PbZr0.5Ti0.5O3/Sr0.5Ca0.5Hf0.75Sn0.25O3 on Ba0.5Sr0.5HfO3(001) by an ML model of a dielectric-dependent hybrid + spin-orbit coupling (remark: this method failed a lab check) → CBO (Sr0.5Ca0.5Hf0.75Sn0.25O3 − PbZr0.5Ti0.5O3) 2.0 eV
PbSnO3/Ba0.5Pb0.5Zr0.75Hf0.25O3 heterojunction, coherently strained to (001)-oriented LaYO3 by an ML model of a dielectric-dependent hybrid + spin-orbit coupling (remark: this method failed a lab check) → CBO (Ba0.5Pb0.5Zr0.75Hf0.25O3 − PbSnO3) 1.4 eV
K0.5Na0.5SbO3/SrHf0.25Ti0.75O3 on Ba0.5Sr0.5Zr0.5Ti0.5O3(001) by an ML model of a dielectric-dependent hybrid + spin-orbit coupling (remark: this method failed a lab check) → CBO (SrHf0.25Ti0.75O3 − K0.5Na0.5SbO3) 2.2 eV
β-Ga1.5Al0.5O3/β-Al0.25In0.25Ga1.5O3 heterojunction, coherently strained to (−201)-oriented β-Al1.5Ga0.5O3 by an ML model of a dielectric-dependent hybrid + spin-orbit coupling (remark: this method failed a lab check) → CBO (β-Al0.25In0.25Ga1.5O3 − β-Al0.5Ga1.5O3) -0.3 eV
KNb0.75Ta0.25O3/NaTaO3 heterojunction, coherently strained to (001)-oriented KNbO3 by an ML model of a dielectric-dependent hybrid + spin-orbit coupling (remark: this method failed a lab check) → CBO (NaTaO3 − KTa0.25Nb0.75O3) 0.9 eV
β-Al1.5In0.25Ga0.25O3/β-AlGaO3 heterojunction, coherently strained to (−201)-oriented β-Al0.75In0.25GaO3 by an ML model of a dielectric-dependent hybrid + spin-orbit coupling (remark: this method failed a lab check) → CBO (β-AlGaO3 − β-Al1.5In0.25Ga0.25O3) -0.2 eV
NaSbO3/SrSn0.75Hf0.25O3 heterojunction, coherently strained to (001)-oriented SrTiO3 by an ML model of a dielectric-dependent hybrid + spin-orbit coupling (remark: this method failed a lab check) → CBO (SrHf0.25Sn0.75O3 − NaSbO3) 2.6 eV
AgNbO3/BiGa0.25Al0.75O3 heterojunction, coherently strained to (001)-oriented NdGaO3 by an ML model of a dielectric-dependent hybrid + spin-orbit coupling (remark: this method failed a lab check) → CBO (BiAl0.75Ga0.25O3 − AgNbO3) 0.6 eV
β-Al0.75Ga1.25O3/β-Al1.25Ga0.75O3 on β-Al0.5Ga1.5O3(−201) by an ML model of a dielectric-dependent hybrid + spin-orbit coupling (remark: this method failed a lab check) → CBO (β-Al1.25Ga0.75O3 − β-Al0.75Ga1.25O3) 0.5 eV
AgNbO3/KNb0.5Ta0.5O3 heterojunction, coherently strained to (001)-oriented SrTiO3 by an ML model of a dielectric-dependent hybrid + spin-orbit coupling (remark: this method failed a lab check) → CBO (KTa0.5Nb0.5O3 − AgNbO3) 0.2 eV
PbSn0.25Zr0.75O3/BaSn0.5Hf0.5O3 heterojunction, coherently strained to (001)-oriented PbHfO3 by an ML model of a dielectric-dependent hybrid + spin-orbit coupling (remark: this method failed a lab check) → CBO (BaHf0.5Sn0.5O3 − PbZr0.75Sn0.25O3) 2.1 eV
β-Ga0.5Al1.5O3/β-Lu1.25Al0.75O3 heterojunction, coherently strained to (−201)-oriented β-Al0.5Ga1.5O3 by an ML model of a dielectric-dependent hybrid + spin-orbit coupling (remark: this method failed a lab check) → CBO (β-Al0.75Lu1.25O3 − β-Al1.5Ga0.5O3) 0.6 eV
β-Ga1.75In0.25O3/β-Ga1.5In0.5O3 heterojunction, coherently strained to (−201)-oriented β-Al0.75Ga1.25O3 by an ML model of a dielectric-dependent hybrid + spin-orbit coupling (remark: this method failed a lab check) → CBO (β-In0.5Ga1.5O3 − β-In0.25Ga1.75O3) -0.2 eV
PbHfO3/PbSn0.25Hf0.75O3 heterojunction, coherently strained to (001)-oriented GdScO3 by an ML model of a dielectric-dependent hybrid + spin-orbit coupling (remark: this method failed a lab check) → CBO (PbHf0.75Sn0.25O3 − PbHfO3) -0.3 eV
Pb0.5Ba0.5HfO3/KTaO3 heterojunction, coherently strained to (001)-oriented K0.5Ag0.5NbO3 by an ML model of a dielectric-dependent hybrid + spin-orbit coupling (remark: this method failed a lab check) → CBO (KTaO3 − Ba0.5Pb0.5HfO3) -0.9 eV
PbSnO3/Y0.5La0.5ScO3 heterojunction, coherently strained to (001)-oriented PbSnO3 by an ML model of a dielectric-dependent hybrid + spin-orbit coupling (remark: this method failed a lab check) → CBO (La0.5Y0.5ScO3 − PbSnO3) 2.6 eV
β-Al0.75In0.5Ga0.75O3/β-Ga1.5Al0.5O3 heterojunction, coherently strained to (001)-oriented β-Sc2O3 by an ML model of a dielectric-dependent hybrid + spin-orbit coupling (remark: this method failed a lab check) → CBO (β-Al0.5Ga1.5O3 − β-Al0.75In0.5Ga0.75O3) 0.3 eV
β-In0.25Al0.75GaO3/β-Ga1.25Al0.75O3 heterojunction, coherently strained to (010)-oriented β-Al1.5Ga0.5O3 by an ML model of a dielectric-dependent hybrid + spin-orbit coupling (remark: this method failed a lab check) → CBO (β-Al0.75Ga1.25O3 − β-Al0.75In0.25GaO3) 0.4 eV
Pb0.5Sr0.5TiO3/CaSnO3 heterojunction, coherently strained to (001)-oriented BaTiO3 by an ML model of a dielectric-dependent hybrid + spin-orbit coupling (remark: this method failed a lab check) → CBO (CaSnO3 − Sr0.5Pb0.5TiO3) 0.4 eV
LaAl0.5In0.5O3/NaTaO3 on SrSn0.25Ti0.75O3(001) by an ML model of a dielectric-dependent hybrid + spin-orbit coupling (remark: this method failed a lab check) → CBO (NaTaO3 − LaAl0.5In0.5O3) -2.2 eV
NaTaO3/Sr0.5Ba0.5TiO3 heterojunction, coherently strained to (001)-oriented SrTiO3 by an ML model of a dielectric-dependent hybrid + spin-orbit coupling (remark: this method failed a lab check) → CBO (Ba0.5Sr0.5TiO3 − NaTaO3) -0.5 eV
La0.5Bi0.5Sc0.5In0.5O3/KNbO3 heterojunction, coherently strained to (001)-oriented Ba0.5Pb0.5Hf0.75Ti0.25O3 by an ML model of a dielectric-dependent hybrid + spin-orbit coupling (remark: this method failed a lab check) → CBO (KNbO3 − La0.5Bi0.5Sc0.5In0.5O3) -1.7 eV
β-Ga1.75In0.25O3/β-Al0.25In0.25Ga1.5O3 heterojunction, coherently strained to (010)-oriented β-Al0.75In0.5Ga0.75O3 by an ML model of a dielectric-dependent hybrid + spin-orbit coupling (remark: this method failed a lab check) → CBO (β-Al0.25In0.25Ga1.5O3 − β-In0.25Ga1.75O3) 0.2 eV
β-Ga1.25Al0.75O3/β-Ga0.5Al1.5O3 heterojunction, coherently strained to (−201)-oriented β-AlGaO3 by an ML model of a dielectric-dependent hybrid + spin-orbit coupling (remark: this method failed a lab check) → CBO (β-Al1.5Ga0.5O3 − β-Al0.75Ga1.25O3) 0.7 eV
CaZrO3/Sr0.5Pb0.5Hf0.75Ti0.25O3 heterojunction, coherently strained to (001)-oriented PbZr0.75Ti0.25O3 by an ML model of a dielectric-dependent hybrid + spin-orbit coupling (remark: this method failed a lab check) → CBO (Sr0.5Pb0.5Hf0.75Ti0.25O3 − CaZrO3) -1.3 eV
Pb0.5Sr0.5TiO3/KNbO3 heterojunction, coherently strained to (001)-oriented SrHfO3 by an ML model of a dielectric-dependent hybrid + spin-orbit coupling (remark: this method failed a lab check) → CBO (KNbO3 − Sr0.5Pb0.5TiO3) -0.5 eV
β-Al0.75In0.25GaO3/β-AlGaO3 on β-AlIn0.25Ga0.75O3(001) by an ML model of a dielectric-dependent hybrid + spin-orbit coupling (remark: this method failed a lab check) → CBO (β-AlGaO3 − β-Al0.75In0.25GaO3) 0.5 eV
PbSn0.5Ti0.5O3/BaSn0.25Ti0.75O3 on NaNbO3(001) by an ML model of a dielectric-dependent hybrid + spin-orbit coupling (remark: this method failed a lab check) → CBO (BaSn0.25Ti0.75O3 − PbSn0.5Ti0.5O3) -0.5 eV
β-In0.5Ga1.5O3/β-Al1.25In0.25Ga0.5O3 on β-Ga2O3(001) by an ML model of a dielectric-dependent hybrid + spin-orbit coupling (remark: this method failed a lab check) → CBO (β-Al1.25In0.25Ga0.5O3 − β-In0.5Ga1.5O3) 1.0 eV
β-Al1.5In0.25Ga0.25O3/β-Al0.5In0.25Ga1.25O3 heterojunction, coherently strained to (001)-oriented β-Al0.75In0.5Ga0.75O3 by an ML model of a dielectric-dependent hybrid + spin-orbit coupling (remark: this method failed a lab check) → CBO (β-Al0.5In0.25Ga1.25O3 − β-Al1.5In0.25Ga0.25O3) -0.6 eV
PbGe0.5Ti0.5O3/Ca0.5Ba0.5SnO3 heterojunction, coherently strained to (001)-oriented Ba0.5Sr0.5TiO3 by an ML model of a dielectric-dependent hybrid + spin-orbit coupling (remark: this method failed a lab check) → CBO (Ba0.5Ca0.5SnO3 − PbTi0.5Ge0.5O3) -0.5 eV
Ba0.5Ca0.5Hf0.25Sn0.75O3/AgSbO3 on K0.5Ag0.5TaO3(001) by an ML model of a dielectric-dependent hybrid + spin-orbit coupling (remark: this method failed a lab check) → CBO (AgSbO3 − Ba0.5Ca0.5Hf0.25Sn0.75O3) -3.1 eV